Surrogate-model predictions

With ML-predicted r2SCAN+rVV10, we obtain for P42/mnm MgTa2O6(100) on F-43m BP(100) an interfacial work of separation of 1.97 J/m^2.
Calculations on R-3m Sb(01-15) on Fddd TiGe2(010) with ML-predicted r2SCAN+rVV10 yield an interfacial work of separation of 1.14 J/m^2.
Calculations on a film of F-43m zinc selenide (110) on Fm-3m sodium sulfide (111) with ML-predicted r2SCAN+rVV10 yield an interfacial work of separation of 0.29 J/m^2.
Calculations on a film of Pm-3m Pd3Sn(100) on Cmce gallium(111) with ML-predicted r2SCAN+rVV10 yield an interfacial work of separation of 3.58 J/m^2.
Calculations on I4/m Ta4N5(001) on Fm-3m InTe(100) with ML-predicted r2SCAN+rVV10 yield an interfacial work of separation of 1.18 J/m^2.
With ML-predicted r2SCAN+rVV10, we obtain for Pm-3m SrTl(111) on Fm-3m K2SnCl6(100) (remark: this method failed a lab check: work of separation) an interfacial work of separation of 1.34 J/m^2.
Calculations on a film of Fm-3m lanthanum dihydride (110) on Pbam Bi2Al4O9(010) with ML-predicted r2SCAN+rVV10 (remark: this method failed a lab check: work of separation) yield an interfacial work of separation of 1.05 J/m^2.
With ML-predicted r2SCAN+rVV10, we obtain for P4/nmm AgLaOS(001) on F-43m CdTe(100) an interfacial work of separation of 0.97 J/m^2.
Calculations on a film of Fd-3m germanium(111) on Fm-3m rubidium hexachlorotellurate (111) with ML-predicted r2SCAN+rVV10 yield an interfacial work of separation of 0.4 J/m^2.
Calculations on a film of C2/m Ni3Sn4(20-1) on P-3m1 titanium disulfide (0001) with ML-predicted r2SCAN+rVV10 (remark: this method failed a lab check: work of separation) yield an interfacial work of separation of 0.97 J/m^2.
With ML-predicted r2SCAN+rVV10, we obtain for Fm-3m SrF2(111) on P-3m1 SrMg2Bi2(0001) an interfacial work of separation of 0.64 J/m^2.
Calculations on a film of R-3m antimony telluride (0001) on P-3m1 Li2CeN2(0001) with ML-predicted r2SCAN+rVV10 yield an interfacial work of separation of 0.47 J/m^2.
With ML-predicted r2SCAN+rVV10, we obtain for a film of Pm-3m nickel monoaluminide (110) on Fm-3m rhodium(111) an interfacial work of separation of 4.77 J/m^2.
With ML-predicted r2SCAN+rVV10, we obtain for the interface between aluminum(001) and Zr-terminated strontium zirconate (010) (remark: this method failed a lab check: a work of adhesion's change between two substrates) an interfacial work of separation of 1.21 J/m^2.
With ML-predicted r2SCAN+rVV10, we obtain for a film of P63/mmc Pt2B(0001) on P41212 tellurium dioxide (110) (remark: this method failed a lab check: work of separation) an interfacial work of separation of 1.04 J/m^2.
Calculations on a film of Pmmn TaNi3(010) on Fm-3m potassium telluride (110) with ML-predicted r2SCAN+rVV10 (remark: this method failed a lab check: work of separation) yield an interfacial work of separation of 1.17 J/m^2.
With ML-predicted r2SCAN+rVV10, we obtain for P42/nmc HfO2(100) on P2/c GdTaO4(001) an interfacial work of separation of 1.85 J/m^2.
Calculations on a film of Fm-3m calcium(110) on I4/m Zr5Te4(100) with ML-predicted r2SCAN+rVV10 yield an interfacial work of separation of 1.13 J/m^2.
With ML-predicted r2SCAN+rVV10, we obtain for a film of I4/mmm diplatinum silicide (101) on Cmcm YGe3(021) an interfacial work of separation of 2.3 J/m^2.
Calculations on Imma Zn2SnO4(100) [spinel (110)] on Fd-3m MgRh2O4(110) with ML-predicted r2SCAN+rVV10 yield an interfacial work of separation of 3.79 J/m^2.
Calculations on a film of P63/mmc holmium(0001) on R-3c alumina(0001) with ML-predicted r2SCAN+rVV10 (remark: this method failed a lab check: work of separation) yield an interfacial work of separation of 2.11 J/m^2.
With ML-predicted r2SCAN+rVV10, we obtain for a film of Fm-3m cesium tellurium bromide (111) on P-3m1 hafnium diselenide (0001) an interfacial work of separation of 0.24 J/m^2.
With ML-predicted r2SCAN+rVV10, we obtain for a film of P6/mmm aluminum diboride (10-12) on Fm-3m potassium bromide (100) (remark: this method failed a lab check: work of separation) an interfacial work of separation of 0.4 J/m^2.
Calculations on a film of F-43m VFeSb(110) on P-3m1 CaCd2Sb2(0001) with ML-predicted r2SCAN+rVV10 yield an interfacial work of separation of 1.56 J/m^2.